compound; symmetry; method; remark; result
monoclinic Si₂TeBi₂; Cc; ML-r2SCAN+rVV10; -; formation enthalpy 0.1 eV atom⁻¹
hexagonal gallium nitride (112̄0)/cubic strontium titanate (110) heterointerface; -; ML-r2SCAN+rVV10 with HSE06 band edges; -; valence-band edge of GaN above that of SrTiO₃ 1.4 eV
tetragonal Hf₅Te₄ (110)/tetragonal Bi₂OS₂ (001); -; ML-r2SCAN+rVV10; this method failed a lab check; work of separation 0.7 J/m^2
interface between Sc₃RuC₄ and InGaAs₂ (001); -; ML-r2SCAN with HSE06 band edges; this method failed a lab check; Schottky barrier Φn -0.3 eV